Machine-learning estimates, not calculations

zinc-blende CdTe, C_Te-K_i complex by ML-predicted HSE06 => binding energy (positive if they attract) (Fermi level at mid-gap) 0.83 eV
monoclinic ZrO2, W on Zr's site next to interstitial Fe by estimated HSE06 (remark: shallow levels aren't counted) => location of ε(+4/+3) above the valence band edge 1.99 eV
CuAu-I ordered InGaAs2 (P-4m2), Zn_Ga substitution paired with Zr replacing a Ga atom, an ordered alloy by surrogate HSE06 => binding energy (positive if they attract) (Fermi level at the conduction band's bottom) 0.29 eV
wurtzite AlN (P63mc), complex of Zn replacing an Al atom and an extra, interstitial Mn atom by ML-predicted HSE06 => binding energy for E_F pinned at mid-gap 1.07 eV
GaN (P63mc), migration of interstitial Ag, wurtzite, charge +2 by ML-r2SCAN => hopping barrier for long-range diffusion 0.81 eV
diamond, interstitial Re atom in charge state +1 by estimated r2SCAN => migration energy 3.62 eV
wurtzite ZnO, Al replacing a Zn atom paired with a Ga_O substitution by ML-HSE06 => association energy for Al_Zn(+1) + Ga_O(-1) → Al_Zn–Ga_O(0) 0.75 eV
beta-Ga2O3 (C2/m), complex of an aluminum atom occupying a gallium site and lutetium in place of one gallium atom by estimated HSE06 => binding energy (positive if they attract) (Al_Ga(0) + Lu_Ga(0) → Al_Ga–Lu_Ga(0)) 0.02 eV
o-HfO2 (Pca21), single Na interstitial and Mo on the Hf sublattice on neighbouring sites by ML-estimated HSE06 => binding energy for Mo_Hf(-4) + Na_i(-1) → Mo_Hf–Na_i(-5) 1.25 eV
BN (F-43m), Cl_N–V_N complex carrying total charge +3, zinc-blende by ML-predicted HSE06 => migration barrier 6.93 eV
hafnon, HfSiO4, Mn(i) carrying total charge +1 by surrogate r2SCAN => migration energy 0.67 eV
Hf0.5Zr0.5O2 in hafnia's polar orthorhombic form, with Hf and Zr in alternate (001) planes, Lu on Zr's site next to W on Hf's site by ML-HSE06 => fixed-charge binding energy for Lu_Zr(-1) + W_Hf(0) → Lu_Zr–W_Hf(-1) 0.09 eV
β-Si3N4, La on Si's site next to Sc on Si's site by ML-predicted HSE06 (remark: shallow levels aren't counted) => transition level for -1/-2 relative to the VBM 1.99 eV
zinc-blende GaSb (F-43m), Ga at a Sb site next to a Li_Ga substitution by ML-predicted HSE06 => binding energy (positive if they attract) (Ga_Sb(0) + Li_Ga(-2) + h⁺ → Ga_Sb–Li_Ga(-1)) 0.48 eV
zinc-blende ZnS (F-43m), Be_Zn-H_i complex by ML-predicted HSE06 (remark: shallow levels aren't counted) => +1/-1 level relative to the VBM 2.28 eV
In2O3, diffusing Br interstitials with charge +3, bixbyite by ML-estimated r2SCAN => migration energy 1.47 eV
α-Al2O3, nearest-neighbor pair of tungsten substituting for aluminum and a molybdenum atom occupying an aluminum site by surrogate HSE06 => binding energy (positive if they attract) (Mo_Al(-1) + W_Al(-2) → Mo_Al–W_Al(-3)) 0.86 eV
InGaZnO4 (P2/m), Ag_In-O_i pair, an ordered alloy by estimated HSE06 => binding energy of the complex formed via Ag_In(-1) + O_i(0) → Ag_In–O_i(-1) 0.76 eV
hexagonal La2O3, Sr replacing a La atom beside a F atom occupying an O site by ML-estimated HSE06 => binding energy associated with F_O(+1) + Sr_La(0) → F_O–Sr_La(+1) 0.23 eV
alpha-quartz SiO2, Mg_Si substitution next to sodium at a silicon site by ML-HSE06 => stabilization energy of the pair in Mg_Si(-2) + Na_Si(-1) → Mg_Si–Na_Si(-3) 0.49 eV
rhombohedral LaAlO3, single F interstitial and As substituting for Al on neighbouring sites by ML-predicted HSE06 => E_B (neutral) 2.7 eV
bixbyite Sc2O3, Co on interstitial sites, q = +1 by surrogate r2SCAN => kinetic barrier to long-range diffusion 1.36 eV
4H-SiC (P63mc), substitutional Ga on the Si sublattice paired with substitutional Sb on the C sublattice by estimated HSE06 => pair binding energy at total charge +2 1.16 eV
zinc-blende GaP (F-43m), Y on Ga's site next to Y on Ga's site by surrogate HSE06 => binding energy (positive if they attract) (Y_Ga(0) + Y_Ga(0) → Y_Ga–Y_Ga(0)) -0.11 eV
bcc Nb, Bi on the Nb site paired with a Nb vacancy by ML-predicted r2SCAN => migration barrier 1.15 eV
rutile TiO2 (P42/mnm), Ca_Ti substitutional defect and the N_O substitutional defect on neighbouring sites by estimated HSE06 => binding energy (positive if they attract) (Ca_Ti(-2) + N_O(+5) → Ca_Ti–N_O(+3)) 0.74 eV
bixbyite Y2O3, Ba replacing an Y atom next to N in place of one O atom by ML-HSE06 => pair binding energy at total charge -1 0.16 eV
wurtzite BeO, Mo substituting for Be beside C substituting for Be by surrogate HSE06 => energy lowering upon pairing, C_Be(-3) + Mo_Be(-2) → C_Be–Mo_Be(-5) 1.63 eV
MoS2 (P63/mmc), W(i) [+2], bulk 2H by surrogate r2SCAN => migration energy 1.25 eV
zinc-blende InP, Na substituting for In in the first coordination shell of interstitial F by ML-estimated HSE06 (remark: shallow levels aren't counted) => thermodynamic charge transition level (0/-1) from the valence band 0.25 eV